Machine-learning estimates, not calculations

* Zn(0001)/Li-terminated LiAlO₂(101) (γ-LiAlO2 type): estimated r²SCAN+rVV10 (remark: this method failed a lab check: a work of adhesion's change between two substrates) interface separation energy 0.6 J/m2
* CsCl-type NdZn(111) grown on tetragonal CoGa₃(001): estimated r²SCAN+rVV10 work of separation per unit area 2.75 J/m2
* WC-type MoP(101̄1) grown on fcc Cu(100): estimated r²SCAN+rVV10 work of separation per unit area 3.3 J/m2
* F-43m CdTe(100) on R-3m CuGaO2(01-12): estimated r²SCAN+rVV10 work of separation per unit area 0.41 J/m2
* orthorhombic BiTi₈O₇(010) grown on orthorhombic HfSi₂(021): estimated r²SCAN+rVV10 work of separation per unit area 1.71 J/m2
* hexagonal LaCu₂(101̄0) grown on orthorhombic BaCu₂Se₂(001): estimated r²SCAN+rVV10 (remark: this method failed a lab check: work of separation) work of separation per unit area 2.6 J/m2
* hcp Os(101̄0) grown on tetragonal Ba₂ZnN₂(001): estimated r²SCAN+rVV10 (remark: this method failed a lab check: work of separation) work of separation per unit area 2.87 J/m2
* P63/mmc Ti(10-10) on Pm-3m TmTl(111): estimated r²SCAN+rVV10 work of separation per unit area 2.87 J/m2